# ML estimates for real and hypothetical materials

* ScFrTeS [R3m], temperature: 300 K: ML-r2SCAN isotope-pure lattice thermal conductivity (LTC) 2.15 W/(m·K)
* VCaSi<sub>2</sub>O<sub>6</sub> [C2/c], temperature: 300 K: ML-r2SCAN+U isotope-pure lattice thermal conductivity (LTC) 7.9 W/(m·K)
* Al<sub>2</sub>CaBa<sub>2</sub>As<sub>4</sub> [C2/m], temperature: 300 K: ML-r2SCAN+rVV10 isotope-pure lattice thermal conductivity (LTC) 2.98 W/(m·K)
* PaLiCsS<sub>3</sub> [C2/c], temperature: 300 K: ML-r2SCAN+rVV10 isotope-pure lattice thermal conductivity (LTC) 1.97 W/(m·K)
* Bi<sub>3</sub>ThSr<sub>3</sub> [R3c], temperature: 300: ML-r2SCAN Tr(κ<sub>L</sub>)/3 of the isotopically pure material at 300 K (BTE, r2SCAN functional) 1.17 W/(m·K)
* CdZn<sub>4</sub>GdFrSe<sub>7</sub> [C2/c]: ML-r2SCAN+rVV10 Tr(κ<sub>L</sub>)/3 of the isotopically pure material at 300 K (BTE, r2SCAN functional) 0.95 W/(m·K)
* Bi<sub>9</sub>In<sub>2</sub>Mg<sub>4</sub>Sr<sub>24</sub>Sb<sub>5</sub>Te<sub>10</sub> [P-1], temperature: 300: ML-r2SCAN+rVV10 Tr(κ<sub>L</sub>)/3 of the isotopically pure material at 300 K (BTE, r2SCAN functional) 1.18 W/(m·K)
* NpY<sub>2</sub>K<sub>3</sub>S<sub>6</sub> [C2/m]: ML-r2SCAN+rVV10 Tr(κ<sub>L</sub>)/3 of the isotopically pure material at 300 K (BTE, r2SCAN functional) 3.9 W/(m·K)
* Cu<sub>3</sub>V<sub>3</sub>Sb<sub>4</sub> [I-43d], temperature: 300 K: ML-r2SCAN isotope-pure lattice thermal conductivity (LTC) 2.36 W/(m·K)
* Be<sub>4</sub>CdO<sub>5</sub> [P-4m2], temperature: 300: ML-r2SCAN Tr(κ<sub>L</sub>)/3 of the isotopically pure material at 300 K (BTE, r2SCAN functional) 23.3 W/(m·K)
* GdScO3 [Pnma]: ML-r2SCAN Tr(κ<sub>L</sub>)/3 of the isotopically pure material at 300 K (BTE, r2SCAN functional) 4.2 W/(m·K)
* GaAgGeO<sub>4</sub> [I-4], temperature: 300 K: ML-r2SCAN isotope-pure lattice thermal conductivity (LTC) 2.52 W/(m·K)
* AuRb<sub>5</sub>O<sub>4</sub> [C2/m], temperature: 300 K: ML-r2SCAN isotope-pure lattice thermal conductivity (LTC) 1.51 W/(m·K)
* GaKH<sub>3</sub> [P2<sub>1</sub>/c], temperature: 300 K: ML-r2SCAN isotope-pure lattice thermal conductivity (LTC) 0.88 W/(m·K)
* Ag3CuI4 [P222]: ML-r2SCAN+rVV10 Tr(κ<sub>L</sub>)/3 of the isotopically pure material at 300 K (BTE, r2SCAN functional) 0.35 W/(m·K)
* GaHgRbSe<sub>3</sub> [C2/c], temperature: 300: ML-r2SCAN Tr(κ<sub>L</sub>)/3 of the isotopically pure material at 300 K (BTE, r2SCAN functional) 0.43 W/(m·K)
* Co<sub>2</sub>PO<sub>4</sub>Cl [P2<sub>1</sub>/m], temperature: 300 K: ML-r2SCAN+U isotope-pure lattice thermal conductivity (LTC) 3.5 W/(m·K)
* Sm<sub>2</sub>Lu<sub>2</sub>Te<sub>3</sub>W<sub>3</sub>O<sub>24</sub> [P-3m1], temperature: 300 K: ML-r2SCAN isotope-pure lattice thermal conductivity (LTC) 3.4 W/(m·K)
* Ba<sub>2</sub>PoO<sub>4</sub> [I4/mmm], temperature: 300 K: ML-r2SCAN isotope-pure lattice thermal conductivity (LTC) 2.09 W/(m·K)
* Rb2Sr(SeO3)2 [R-3m], at 300 K: ML-r2SCAN isotope-pure lattice thermal conductivity (LTC) 1.12 W/(m·K)
* TmAgSe<sub>2</sub> [I-42d], temperature: 300: ML-r2SCAN Tr(κ<sub>L</sub>)/3 of the isotopically pure material at 300 K (BTE, r2SCAN functional) 0.59 W/(m·K)
* Cr<sub>2</sub>FeLi<sub>3</sub>O<sub>6</sub> [C2/m], temperature: 300 K: ML-r2SCAN isotope-pure lattice thermal conductivity (LTC) 8.7 W/(m·K)
* LaAsO<sub>3</sub> [P2<sub>1</sub>/c], temperature: 300: ML-r2SCAN Tr(κ<sub>L</sub>)/3 of the isotopically pure material at 300 K (BTE, r2SCAN functional) 3.4 W/(m·K)
* Ba2Ge [Fm-3m], temperature: 300: ML-r2SCAN Tr(κ<sub>L</sub>)/3 of the isotopically pure material at 300 K (BTE, r2SCAN functional) 2.30 W/(m·K)
* apatite-type Sr<sub>5</sub>As<sub>3</sub>O<sub>12</sub>F, temperature: 300 K: ML-r2SCAN isotope-pure lattice thermal conductivity (LTC) 1.17 W/(m·K)
* CaTe<sub>3</sub>O<sub>6</sub> [Cmmm]: ML-r2SCAN Tr(κ<sub>L</sub>)/3 of the isotopically pure material at 300 K (BTE, r2SCAN functional) 2.08 W/(m·K)
* HgK<sub>2</sub>SiTe<sub>4</sub> [P2<sub>1</sub>/m], temperature: 300: ML-r2SCAN Tr(κ<sub>L</sub>)/3 of the isotopically pure material at 300 K (BTE, r2SCAN functional) 0.314 W/(m·K)
* Ba<sub>3</sub>P<sub>4</sub> [Fdd2], temperature: 300 K: ML-r2SCAN+rVV10 isotope-pure lattice thermal conductivity (LTC) 1.58 W/(m·K)
* Be<sub>20</sub>PoS<sub>19</sub> [I-4], temperature: 300 K: ML-r2SCAN+rVV10 isotope-pure lattice thermal conductivity (LTC) 44 W/(m·K)
* orthorhombic Al2RuVO6 [Pna21], for T = 300 K: ML-r2SCAN+U isotope-pure lattice thermal conductivity (LTC) 11.9 W/(m·K)
* Y2SiO5 [P21/c], at 300 K: ML-r2SCAN isotope-pure lattice thermal conductivity (LTC) 2.99 W/(m·K)
* PbMnNa<sub>2</sub>S<sub>4</sub> [Pc], temperature: 300 K: ML-r2SCAN isotope-pure lattice thermal conductivity (LTC) 1.54 W/(m·K)